Rough figures, taken from calculations and perturbed at random.

Within approximate r2SCAN meta-GGA, the trap level E_t − E_v (6+/4+) for the (V_O + C_O) complex in c-In₂O₃ (remark: C_O–v_O(+6) may not be converged; the host may rearrange around C_O–v_O(+4)) comes to about 0.2 eV.
For V_O in monoclinic HfO₂, the trap level E_t − E_v (2+/+) at the approximate PBE0 level of theory is about 3.67 eV.
The approximate HSE06 hybrid DFT trap level E_t − E_v (+/0) for Be on C's site next to Mg on C's site in C (Fd-3m) is 0.57 eV.
The predicted trap level E_t − E_v (-/3-) for the (Hᵢ + V_Hf) complex in zircon-type HfSiO₄, using approximate r2SCAN meta-GGA, is about 1.15 eV.
For the trap level E_t − E_v (0/-) for the (Cᵢ + Sb_Si) complex in Si, the approximate r2SCAN meta-GGA value is 0.92 eV.
The approximate r2SCAN meta-GGA trap level E_t − E_v (+/0) for the (O_N + C_N) complex in AlN is 0.3 eV.
The approximate r2SCAN meta-GGA data give the trap level E_t − E_v (+/0) for the (La_Hf + F_O) complex in ferroelectric orthorhombic HfO₂ as -0.07 eV.
According to approximate r2SCAN meta-GGA, the trap level E_t − E_v (-/2-) for the (V_Ga + Be_Ga) complex in GaAs (remark: Be_Ga–v_Ga can rearrange into a lower defect) equals about 0.41 eV.
Our approximate HSE06 hybrid DFT estimate of the trap level E_t − E_v (0/-) for B on Al's site next to a vacancy of N in wurtzite AlN (P63mc) (remark: B_Al–v_N can rearrange into a lower defect) is 5.5 eV.
If approximate PBE0 is used for the (V_O + N_O) complex in ZnO, the resulting trap level E_t − E_v (+/-) is 2.97 eV.
The trap level E_t − E_v (0/-) that approximate r2SCAN meta-GGA assigns to the (V_Ga + Sn_Ga) complex in GaAs (remark: Sn_Ga–v_Ga can rearrange into a lower defect) is 0.55 eV.
Going by approximate HSE06 hybrid DFT, the trap level E_t − E_v (0/-) for the (Ti_Zr + Si_Zr) complex in baddeleyite (ZrO₂) should be 4.1 eV.
As for the (Ti_In + Mg_In) complex in bixbyite In₂O₃ (remark: the host may rearrange around Mg_In–Ti_In(+2)), the trap level E_t − E_v (2+/+) with approximate PBE0 comes out at about 0.16 eV.
In the approximate r2SCAN meta-GGA description of the (Fe_Ga + Cd_Ga) complex in GaN, the trap level E_t − E_v (0/-) is about 0.20 eV.
The approximate HSE06 hybrid DFT data give the trap level E_t − E_v (+/-) for the (O_N + Hf_Si) complex in β-Si₃N₄ (remark: the host may rearrange around Hf_Si–O_N(-1)) as about 3.3 eV.
